# Estimates from a network trained on simulations

## Cu3Au(111) on LiF(110) (rock salt structure)
ML-r2SCAN+rVV10 results
remark: this method failed a lab check
separation work: 0.54 J/m^2

## Mn21Fe7GePd3 in Im-3m
ML-r2SCAN, quasi-harmonic to first order results
mean linear thermal expansion coefficient at 300 K from r2SCAN: 14.0 ×10⁻⁶ K⁻¹

## film of P-4m2 HgCdTe$_2$(112) [zincblende (110)] on R-3m RbDyO$_2$(10-14)
ML-r2SCAN+rVV10 results
remark: this method failed a lab check
ideal work of separation (W$_{sep}$): 0.42 J/m^2

## Si3Tl on amorphous Al2O3
ML-r²SCAN results
remark: a learned potential made the glass; this method failed a lab check
effective workfunction Φ$_{eff}$: 3.98 eV

## monoclinic Mn$_2$CoAu$_2$Hf in C2/m
ML-r²SCAN results
estimated electronic band gap: 0.00 eV

## CsNaGe2Cl6 in I41/a, (110) surface
ML-r²SCAN results
γ$_{surf}$: 0.10 J/m^2

## WLi2TeO6 in C2/c
ML-HSE06 results
estimated electronic band gap: 4.42 eV

## monoclinic MgTiNiIr in Cm
ML-r²SCAN results
shear elastic modulus: 64 GPa

## CaYMnFeC4 in Pmm2
ML-PBEsol results
B$_0$: 146 GPa

## Cmc2$_1$ Cs$_2$Se$_3$(110)/Pnma TcP$_3$(100) stack
ML-r2SCAN+rVV10 with HSE06 band edges results
valence band offset ΔE$_v$ (positive if lower in the substrate): -0.26 eV

## trigonal Ir$_3$W$_4$Ga$_2$ in P-3m1
ML-r²SCAN results
estimated electronic band gap: 0.00 eV

## pyrochlore gadolinium stannate
ML-r2SCAN, with HSE06's ε∞ results
static dielectric constant κ: 18.1

## non-crystalline 60SnO$_2$–40MgO (mol%)
ML-r2SCAN+rVV10 results
remark: a learned potential made the glass
formation energy per atom: -2.13 eV per atom

## Ba2Sr2Al5Si5Au6 in Cmc21
ML-r²SCAN results
E$_f$: -0.58 eV per atom

## multilayer Ti$_2$CO$_2$ MXene (0001)
ML-r²SCAN results
E$_{vac}$ − E$_F$: 6.11 eV

## rhombohedral Ti$_5$Al$_2$N$_3$ (0001) in R-3m
ML-RPBE results
E$_{ads}$ of CH$_3$ (RPBE): -0.44 eV